Estimates, from a fitted model

For each compound: ML-estimated Debye temperature θ_D [kelvins]; ML-estimated mean atomic volume [Å³ per atom]; ML-estimated enthalpy of formation [eV/atom]; ML-estimated shear modulus [GPa]
Nd4Mn2Cd0.8924Mg0.0776Si4 | 305 21.4 -0.69 49
BaGa2H12C2O14 | 368 9.48 -1.5 18
Rh0.075Co1.175Ge | 408 12.80 -0.23 80
Pt5Cu | 268 14.59 -0.03 76
Li2TbSi2 | 444 17.57 -0.56 50
Au3GaSr | 161 20.7 -0.55 23
Zn4Ti3O10 | 523 10.47 -2.6 68
Cu4Ca2Si5 | 444 16.40 -0.34 56
Ru4Zn3LaO12 | 473 10.90 -1.7 70
AlAg2Zr | 243 17.65 -0.30 37
Hf0.2Zr0.8RhGe | 342 16.46 -1.0 90
Os6Rb6N | 131 30.9 0.16 12
LaNi2SnAs | 293 18.45 -0.78 46
Zn2MnSr2Sb2O2 | 219 19.95 -1.4 32
IrSnYb | 209 20.2 -0.77 43
Lu0.8Sc0.2MnSi | 358 17.23 -0.64 68
Al1.01Fe0.495Pd0.0396Ni0.4554 (space group Pm-3m) | 562 12.29 -0.47 90
GdSiPd | 266 19.00 -1.0 51
TaPbN2 | 236 14.42 -0.66 57
RhBi2Ni | 194 19.78 -0.16 36
Rb3As2F3 | 191 24.7 -2.0 11
Ti0.982Nb0.1062Fe0.0118Al0.9 | 503 16.44 -0.39 67
DyRh3C2 | 386 13.11 -0.43 80
Bi2Na | 123 31.0 -0.24 10